trigonal Ta2C(0001) deposited on orthorhombic ScAlO3(100) by ML-r2SCAN+rVV10 (remark: this method failed a lab check) -> work of separation W_sep 2.22 J/m²
LaNiSnN (P4/nmm), neutral vacancy on the N sublattice, N-rich chemical potentials by ML-r²SCAN -> E_form 1.80 eV
ZrNi3/β-Ga2O3(100) by ML-r²SCAN -> interfacial energy σ -1.00 J/m²
crystalline Ir3Ru on amorphous HfO2 with 4.5 O/nm² between them by ML-r²SCAN (remark: a learned potential made the glass) -> work per unit area to separate the interface without relaxation 1.75 J/m²
Zn3MgS4 (I-42m), S vacancy migration, ion charge: -2, path: the easiest by ML-r2SCAN on a learned potential's paths -> E_mig 1.47 eV
a-Fe-B-Nb (21 at.% B and 5 at.% Nb, balance Fe) by ML-r²SCAN (remark: a learned potential made the glass) -> density 7.44 g/cc
amorphous Zr71Ni23P6 by ML-r²SCAN (remark: a learned potential made the glass) -> per-atom formation energy -0.29 eV/atom
CsKH2 (Pmmm) by ML-r2SCAN+rVV10 -> effective mass of a hole (m*_h) 0.92 m_e